Machine-learning estimates, not calculations

| compound | system | theory | remark | result |
|---|---|---|---|---|
| sphalerite ZnSe | substitutional C on the Se site and interstitial Li on neighbouring sites | ML-HSE06 | shallow levels aren't counted | E(0/-1) − E_VBM 0.62 eV |
| orthorhombic Si2N2O | N_O-W_Si pair | ML-HSE06 | shallow levels aren't counted | energy of the -2/-3 transition above the valence band top 6.49 eV |